README: all listed values are machine-learned estimates of what the stated method would give and should not be cited as calculations or measurements. Some random noise has been added.

Checked the surrogate r2SCAN dopant segregation energy for interstitial Zn sitting between the Ca film and the SiGe(001) surface (remark: an idealized interface) and got about -2.80 eV.
Turning to an interface between RhSi and Si(001) containing one Cr atom in an interstitial position (remark: an idealized interface), the surrogate r2SCAN bulk-to-interface segregation energy amounts to about -1.91 eV.
The surrogate r2SCAN prediction for the bulk-to-interface transfer energy (dopant energy at the best interface site minus that in the semiconductor) of an interface between ZrW2 (relaxed from COD 1540828) and Si(110) containing the Sb-on-Si substitution (remark: an idealized interface) is -1.2 eV.
With exchange and correlation described by surrogate r2SCAN, the segregation energy (energy change on moving the dopant from inside the semiconductor to its most stable interface site) for an extra Li atom between lattice sites sitting between the Cu (fcc) film and the SiGe(110) surface (remark: an idealized interface) is -0.70 eV.
In the surrogate r2SCAN description of an extra W atom between lattice sites at the boundary between SiGe(001) and a film of Hf5Ge3 (remark: an idealized interface), the interface segregation energy (lowest-energy interface site minus semiconductor bulk site) is -2.79 eV.
For a system consisting of a single Al interstitial placed at the Hf5Ge3-on-Si(110) interface (remark: an idealized interface), the surrogate r2SCAN segregation energy (dopant energy at the best interface site minus that inside the semiconductor) is -3.2 eV.
In surrogate r2SCAN, the bulk-to-interface segregation energy associated with the Zn_Si substitutional defect at the junction of Mo and SiGe(001) (remark: an idealized interface) is -1.17 eV.
For a single P atom replacing Si in the interfacial region of amorphous Al0.6Ti0.4O1.7/Si(001) (remark: an idealized interface; a learned potential made the glass), surrogate r2SCAN gives the solute segregation energy (energy with the dopant at its preferred interface site less that with it in the semiconductor) as -1.16 eV.
In surrogate r2SCAN, the energy of segregation (dopant at the optimal interface site minus dopant in the semiconductor) associated with interstitial Pt at the boundary between Si(111) and a film of Y2In (remark: an idealized interface) is about -3.3 eV.
